Surrogate-model predictions

When an interstitial copper atom next to a substitutional beryllium impurity at the hafnium site in monoclinic hafnium oxide (P21/c) is calculated with estimated HSE06 hybrid DFT (remark: shallow levels aren't counted), the acceptor level (−1/0) above E_v is 3.13 eV.